ML estimates (not simulated directly)

According to ML-r2SCAN meta-GGA, amorphous SiO2/HfO2 with an oxide layer of 50% Pm and 50% Lu, at 10.9×10¹⁴ cations/cm² (remark: a learned potential made the glass; this method failed a lab check; the HfO2 is largely crystalline) has a threshold voltage shift of -0.400 V.